Approximate values from a learned model for known or invented materials (not first-principles results)

[ML-r²SCAN] Ca2InSbO6 (10-3) (space group P2_1/m): ionization energy = 6.0 eV
[ML-r²SCAN] amorphous Ta54As46 oxide (remark: a learned potential made the glass): formation energy = -2.5 eV atom⁻¹
[ML-r²SCAN] ZrCu5 on Ge(110): areal energy density of the interface = 0.5 J/m2
[ML-r²SCAN] amorphous Zr77Ba23 oxide (remark: a learned potential made the glass): dielectric constant κ (static) = 20